formula  symmetry  system  functional  remark  result
triclinic Al24MnMo11  P1, triclinic  (101) surface plane  ML-r²SCAN  -  surface energy 1.96 J/m^2
monoclinic HgAg2GeTeSe3  Cm, monoclinic  neutral silver monovacancy, silver chemical potential at its upper limit  ML-r2SCAN+rVV10  -  E_form 0.25 eV
monoclinic Bi2AuIrBa  P21/m, monoclinic  -  ML-r2SCAN+rVV10  -  predicted VBM–CBM gap 0.00 eV
orthorhombic Sc2LiO3  Immm, orthorhombic  (011) surface plane  ML-r2SCAN+rVV10  -  surface energy 1.45 J/m^2
iridium monosilicide–germanium(110) interface  -  -  ML-r²SCAN  -  interface energy 1.10 J/m^2
orthorhombic tin selenide (SnSe)  Pnma, orthorhombic  migration of the tin vacancy, ion charge: 2, path: the easiest  ML-HSE06 on a learned potential's paths  -  activation barrier for hopping 0.81 eV
Hf2Cd3In2Sn  Pmmm  -  ML-r²SCAN  -  shear elastic modulus 43.0 GPa
monoclinic Lu3Ge2H3S12  Pc, monoclinic  -  ML-r2SCAN+rVV10  -  K0 33.7 GPa
monolayer arsenene on Cu(110)  -  -  ML-r2SCAN+rVV10  -  rigid work of separation 1.26 J/m^2
junction between MgS0.375Se0.3125Te0.3125 and CdS1−xSex (x = 0.5625) on a (001) AlSb substrate  -  -  ML-HSE06+SOC  this method failed a lab check  Ev(MgS0.375Se0.3125Te0.3125) - Ev(CdS0.4375Se0.5625) 0.01 eV
cubic Ag4Cu9  P-43m, cubic  (311) surface plane  ML-RPBE  -  adsorption energy of atomic hydrogen at the GGA-RPBE level -0.13 eV
trigonal MgBaO2  P3121, trigonal  -  ML-HSE06 with spin-orbit coupling where it matters, over all directions  -  CBM effective mass 0.44 mₑ
orthorhombic Sn2FeGe  Cmce, orthorhombic  -  ML-r²SCAN  -  average linear thermal expansion coefficient at 300 K 15.6 ppm/K
monoclinic Ba9Sb2As4O24  C2/c, monoclinic  neutral antimony monovacancy, antimony chemical potential at its upper limit  ML-r²SCAN  -  E_form 8.44 eV
tetragonal AlInZnSe4  I-4, tetragonal  neutral selenium monovacancy, selenium chemical potential at its upper limit  ML-r²SCAN  -  E_form 2.68 eV
triclinic SnGa2BaS6  P1, triclinic  -  ML-r²SCAN  without LO-TO splitting  highest Γ-point phonon frequency 398 1/cm
cubic molybdenum (Mo)  Im-3m, cubic  single aluminum impurity atom  ML-r²SCAN  -  dissolution energy from the elemental solute -0.65 eV
tetragonal YNH  P4/nmm, tetragonal  -  ML-r²SCAN  -  shear elastic modulus 58 GPa
Ba3Zr2O7  Cmc21  -  ML-r²SCAN  -  shear elastic modulus 57 GPa
CaSc3N4  R-3m  -  ML-r²SCAN  -  K0 178 GPa
rhombohedral Ti8C5(01-12) contact on rhombohedral cadmium cyanamide (01-12)  -  -  ML-r2SCAN+rVV10 with HSE06 band edges  this method failed a lab check  Schottky barrier height for electrons 1.68 eV
I4/mmm Ca4As2O(001) on I41/amd TbAsO4(100)  -  -  ML-r2SCAN+rVV10 with HSE06 band edges  4f levels left out  Ev(Ca4As2O) - Ev(TbAsO4) 4.47 eV
triclinic GaRb7P8O24  P1, triclinic  -  ML-r2SCAN+rVV10  -  predicted VBM–CBM gap 5.23 eV
cubic Co2Zr4N  Fd-3m, cubic  interchange of one Co atom and one Zr atom, charge: 0  ML-r²SCAN  -  energy cost of swapping two nearby atoms 2.17 eV